These calculated values have been blurred a little, so none is exact

{"compound": "polar orthorhombic HfO2", "space_group": "Pca2_1", "system": "Ti atom occupying a Hf lattice site adjacent to a Sc atom occupying a Hf lattice site (TiHf–ScHf)", "method": "approximate HSE06 hybrid DFT", "remark": "some electrons of Sc_Hf–Ti_Hf(-6) may be the host's own; Sc_Hf–Ti_Hf(-6) may not be converged", "binding energy E_b for Fermi energy at the conduction band edge (isolated defects minus complex) [eV]": -0.26}
{"compound": "antiferrodistortive TiSrO3", "system": "Na atom occupying a Sr lattice site adjacent to a La atom occupying a Sr lattice site (NaSr–LaSr)", "method": "approximate HSE06 hybrid DFT", "remark": "sensitive to the host's soft mode; the perfect host can distort, which the reference lacks", "binding energy E_b for Fermi energy at mid-gap (isolated defects minus complex) [eV]": -0.04}
{"compound": "diamond cubic Si", "space_group": "Fd-3m", "system": "As on Si's site next to S on Si's site", "method": "approximate HSE06 hybrid DFT", "binding energy E_b for Fermi energy at the conduction band edge (isolated defects minus complex) [eV]": 1.2}
{"compound": "cuprite (Cu2O)", "system": "interstitial H atom adjacent to a Zn atom occupying a Cu lattice site (H_{i}–Zn_{Cu})", "method": "approximate HSE06 hybrid DFT", "binding energy E_b for neutral defects (isolated defects minus complex) [eV]": 1.13}